## AlMnSc3Se7 [P6_3]
ML-r2SCAN+rVV10 results
effective mass of electrons: 2.60 m_0